* CS$_{2}$ (space group Cmce), (0 2 1) facet: ML-r2SCAN+rVV10 surface formation energy 0.11 J m⁻²